Estimates from a network trained on simulations for known or invented materials

Within ML-r²SCAN, La2RhO2 (I4/mmm, No. 139) is found to have a R at λ = 633 nm of 27 %.
Within ML-r²SCAN, MgTiZn3 (Cmcm) is found to have a R at λ = 633 nm of 60 %.
In5Sn5Zn2 (C2/m, No. 12) was studied in ML-r²SCAN, where its R at λ = 633 nm equals 86 %.
Pt2AgZn2 (P4/mbm, No. 127) was studied in ML-r²SCAN, where its R at λ = 633 nm equals 62 %.
CaHfAg6 (Pmm2, No. 25) was studied in ML-r²SCAN, where its R at λ = 633 nm equals 61 %.
Within ML-r²SCAN, HfAl3B4 (P63/m, No. 176) is found to have a R at λ = 633 nm of 53 %.
TiCu3Si3 (P4/nmm, No. 129) was studied in ML-r²SCAN, where its R at λ = 633 nm equals 58 %.
Within ML-r²SCAN, ScNbMnFe (P4mm, No. 99) is found to have a R at λ = 633 nm of 52 %.
Ba3Tb2O7 (I4/mmm, No. 139) was studied in ML-r²SCAN, where its R at λ = 633 nm equals 32 %.
Within ML-r²SCAN, Ga2RhAl (P4/mmm) is found to have a R at λ = 633 nm of 59 %.
PtAg2Bi6 (P312, No. 149) was studied in ML-r2SCAN+rVV10, where its R at λ = 633 nm equals 70 %.
Zr2Y2Pt3 (I213) was studied in ML-r²SCAN, where its R at λ = 633 nm equals 57 %.
SrLa4ZrZn5P3 (R3m) was studied in ML-r²SCAN, where its R at λ = 633 nm equals 45 %.
BaPt2Al9 (I41/amd) was studied in ML-r²SCAN, where its R at λ = 633 nm equals 65 %.
SrY2P (R-3m, No. 166) was studied in ML-r2SCAN+rVV10, where its R at λ = 633 nm equals 40 %.
Ba2YZn4Si4 (Immm, No. 71) was studied in ML-r²SCAN, where its R at λ = 633 nm equals 44 %.